Approximate values: calculated results with some random noise added.

Property: work of separation; system: Fm-3m Ir(111) on Pm-3m Pd3Sn(111); approximate r2SCAN+rVV10 value: 3.78 J/m².
In approximate r2SCAN+rVV10, the work of separation associated with Fm-3m ThGe(100) on Pca21 HfO2(100) (remark: this method failed a lab check: work of separation) is 1.97 J/m².
Our approximate r2SCAN estimate of the work of separation for the silver–nickel interface is about 2.35 J/m².
We consider a film of fcc Pd (111) on fcc Rh (111), for which the approximate r2SCAN+rVV10 work of separation is 4.20 J/m².
The value we adopt for the approximate r2SCAN+rVV10 work of separation of a film of monoclinic Nb₂Se₃ (101̄) on orthorhombic Si₂CN₄ (100) (remark: this method failed a lab check: work of separation) is 0.49 J/m².
With approximate r2SCAN+rVV10, the work of separation for the Pd (111)–SrO-terminated cubic perovskite-structured SrTiO₃ (001) interface (remark: this method failed a lab check: a work of adhesion's change between two substrates) is 1.06 J/m².
The short answer is that the approximate r2SCAN+rVV10 work of separation for a film of WC-type MoP (101̄0) on tetragonal Pb₂ZrTiO₆ (100) [perovskite (110)] (remark: this method failed a lab check: work of separation) is about 1.4 J/m².
The entry for P-6m2 LiPd(10-11) on P-1 In4Sn3O12(001) (remark: this method failed a lab check: work of separation) records the approximate r2SCAN+rVV10 work of separation as about 2.5 J/m².
Q: What is the approximate r2SCAN+rVV10 work of separation for the Mg (0001)–fluorite-structured CeO₂ (111) interface (remark: this method failed its lab check)? A: about 1.2 J/m².
Method: approximate r2SCAN+rVV10; property: work of separation; structure: a film of fcc Au (111) on cubic Pd₃Sn (111); value: 2.6 J/m².
